SnVO4 (space group C2/m), (010)-oriented surface | ML-r2SCAN+U | surface energy per unit area: 0.9 J/m²
CaCN2 (space group R-3m), As_N, in the growth limit that most favours this defect | ML-r2SCAN with HSE06 band edges (remark: further charges may be stable) | energy of defect formation with the Fermi level at the gap centre: 2.8 eV
Ga2AsP(110) with a TiB2 overlayer | ML-r²SCAN | energy per unit interface area: 2.0 J/m²
HfRhTi2 (space group Cmcm), (130)-oriented surface | ML-r²SCAN | DFT-r2SCAN H2O adsorption energy: -1.1 eV
NdGaO3 (space group Cc) | ML-r2SCAN, quasi-harmonic to first order | αV/3 at 300 K (r2SCAN): 8 ppm/°C
Ca2SiP4 (space group I-42d) | ML-HSE06 | estimated VBM–CBM gap: 1.6 eV
YCrO3 (space group Pnma) | ML-HSE06 | estimated VBM–CBM gap: 4.4 eV
CoPd3Pt12 (space group P4/mmm) | ML-r²SCAN | estimated VBM–CBM gap: 0.0 eV
Ca4P6O19 (space group P-1) | ML-r2SCAN, quasi-harmonic to first order | αV/3 at 300 K (r2SCAN): 11 ppm/°C
orthorhombic PbZrO3(011)/hexagonal WSe2(0001) | ML-r2SCAN+rVV10 (remark: this method failed a lab check) | work of separation: 0.3 J/m²
Fr3ScS3 (space group C2/m) | ML-r2SCAN+rVV10 | effective hole mass: 5 m₀
SrF2 (space group P6_3/mmc) | ML-HSE06 | optical dielectric constant: 2.2
HfZr2N (space group C2/m), (201) surface | ML-r²SCAN | E_vac − EF: 3.7 eV
CdZnTe2(110) with a HfSi overlayer | ML-r²SCAN | energy per unit interface area: 1.0 J/m²
Si5CN4 glass (ρ = 2.894 g/cm³) | ML-r2SCAN+rVV10 (remark: a learned potential made the glass) | Young's modulus (Y): 253 GPa
SrF2(110) (fluorite type) covered by Al(001) | ML-r2SCAN+rVV10 with HSE06 band edges | n-type Schottky barrier: 2.9 eV
C6H3F3 (space group C2/c) | ML-r2SCAN+rVV10 | electron band mass: 3 m₀
Mg2Sn3O8 (space group P6_3mc) | ML-r²SCAN | bulk modulus: 131 GPa
Ba3Ga2O6 (space group Cmce) | ML-r²SCAN (remark: without LO-TO splitting) | maximum zone-center phonon frequency (no LO-TO splitting): 713 cm⁻¹
Sc4IrPt3 (space group Pmmm) | ML-r2SCAN, quasi-harmonic to first order | αV/3 at 300 K (r2SCAN): 11 ppm/°C
SiGe(001) with an Au2Ga overlayer | ML-r²SCAN | energy per unit interface area: 0.4 J/m²
Mn3InN (space group Pm-3m) | ML-r²SCAN (remark: without LO-TO splitting) | maximum zone-center phonon frequency (no LO-TO splitting): 522 cm⁻¹
Y2Ge2O7 (space group P2_1/c), V_Ge, in the growth limit that most favours this defect | ML-r2SCAN with HSE06 band edges (remark: further charges may be stable) | energy of defect formation with the Fermi level at the gap centre: 5.4 eV
TaWB2 (space group I-4m2) | ML-r²SCAN | ħω_p (r²SCAN): 5.6 eV